A fitted model's guesses for known or invented materials

crystal & symmetry & method & result \\
\hline
Sr2Ca2Sb2Se & I4/mmm & ML-r2SCAN+rVV10 shifted to the HSE06 gap & estimated onset energy in excess of the band gap E_g 0.247 eV \\
LiFr2In3H12 & R-3m, no. 166 & ML-r2SCAN+SOC & conduction-band spin-splitting constant α 0.0000 eV Å \\